Surrogate-model predictions

surrogate r2SCAN run on Cu, As_Cu–V_Cu pair, fcc finished: migration barrier = 0.87 eV
estimated HSE06 run on α-BeO, N_O-Se_O complex finished: defect-pair binding energy for N_O(0) + Se_O(+1) → N_O–Se_O(+1) = 1.33 eV